Estimates for ideal, clean interfaces

According to estimated r2SCAN+rVV10, the P4/nmm SnO(001)/Fm$\bar{3}$m AgBr(100) interface has a W$_{sep}$ of 0.52 J/m².
According to estimated r2SCAN+rVV10, P63/mmc CuS(0001) on P63/mmc Hf3Al3C5(0001) has a W$_{sep}$ of 2.69 J/m².
According to estimated r2SCAN+rVV10, the P4$_2$/mnm Ti$_2$N(111)/Fm$\bar{3}$m Ag(100) interface has a W$_{sep}$ of 2.81 J/m².
According to estimated r2SCAN+rVV10, the Pnma IrSi(101)/P6/mmm HfB$_2$(0001) interface has a W$_{sep}$ of 5.18 J/m².
According to estimated r2SCAN+rVV10, the Fm$\bar{3}$m Cu(110)/R$\bar{3}$m SnSb$_2$Te$_4$(0001) interface (remark: this method failed a lab check: work of separation) has a W$_{sep}$ of 1.21 J/m².
At the estimated r2SCAN+rVV10 level, the Fm$\bar{3}$m NdSb(100)/Fd$\bar{3}$m LuRh$_2$(100) interface shows a W$_{sep}$ of 2.28 J/m².
According to estimated r2SCAN+rVV10, the P4$_2$/mnm MnF$_2$(110)/I4$_1$/amd TbAsO$_4$(100) interface has a W$_{sep}$ of 0.86 J/m².
At the estimated r2SCAN+rVV10 level, the Cmcm NiB(010)/R3m CsGeI$_3$(11$\bar{2}$0) interface (remark: this method failed a lab check: work of separation) shows a W$_{sep}$ of 0.49 J/m².
According to estimated r2SCAN+rVV10, a film of Rh(111) on β-silicon nitride-structured Si$_3$N$_4$(10$\bar{1}$0) (remark: this method failed its lab check) has a W$_{sep}$ of 2.75 J/m².
According to estimated r2SCAN+rVV10, Mo(110) on Al2SiO5(101) (andalusite structure) (remark: this method failed a lab check: a work of adhesion's change between two substrates) has a W$_{sep}$ of 1.41 J/m².
At the estimated r2SCAN+rVV10 level, the Fm$\bar{3}$m HoS(100)/R$\bar{3}$m CuRhO$_2$(01$\bar{1}$2) interface (remark: this method failed a lab check: work of separation) shows a W$_{sep}$ of 2.41 J/m².
At the estimated r2SCAN+rVV10 level, the Pm$\bar{3}$m FeNi$_3$(110)/F$\bar{4}$3m BN(110) interface (remark: this method failed a lab check: work of separation) shows a W$_{sep}$ of 2.58 J/m².
At the estimated r2SCAN+rVV10 level, the P6$_3$/mmc Sr(10$\bar{1}$0)/Fm$\bar{3}$m Pd(110) interface shows a W$_{sep}$ of 3.43 J/m².
According to estimated r2SCAN+rVV10, the P6$_3$/mmc CrSb(10$\bar{1}$0)/R$\bar{3}$m Bi$_3$Se$_4$(0001) interface has a W$_{sep}$ of 0.77 J/m².
At the estimated r2SCAN+rVV10 level, the P2$_1$/c Pt$_5$Se$_4$(001)/Fm$\bar{3}$m SnTe(100) interface (remark: this method failed a lab check: work of separation) shows a W$_{sep}$ of 0.88 J/m².
According to estimated r2SCAN+rVV10, the Pnma SrRuO$_3$(010)/R$\bar{3}$c NdAlO$_3$(01$\bar{1}$2) interface (remark: this method failed a lab check: work of separation) has a W$_{sep}$ of 2.67 J/m².